SiGe (96.875% Ge)/SiGe (50% Ge) interface grown on GaAs(110) / ML-HSE06 + spin-orbit coupling (remark: this method failed a lab check) / VBO (Si0.03125Ge0.96875 − Si0.5Ge0.5) 0.3 eV
SiSn (12.5% Sn)/HgZnS (25% Hg) interface grown on Si0.03Ge0.97(110) / ML-HSE06 + spin-orbit coupling (remark: this method failed a lab check) / VBO (Si0.875Sn0.125 − Hg0.25Zn0.75S) 1.3 eV